Estimates, from a fitted model

# ML-estimated Debye temperature [K]; ML-estimated atomic volume [Å³ per atom]; ML-estimated volume modulus [GPa]
NaCo0.99Ga0.01Ge is 280 18.0 44.1
Bi2Rh3.5S1.2Se0.8 is 200 19.0 106
Ni2CO4 (Pnma) is 570 9.4 138
Lu2SnPt2 is 210 21 124
Li0.88Nb3O0.4N3.6 is 480 10.6 238
SrZnBi2 is 170 30 39.8
SrSnSb (P4/nmm) is 190 33 37.5
Re3Si7 is 550 12.9 218